compound, theory, remark, predicted Tauc gap [eV]
glassy Nb0.52Bi0.36Si0.12O2.08, ML-r2SCAN with HSE06's shift, a learned potential made the glass; this method failed a lab check, 3.94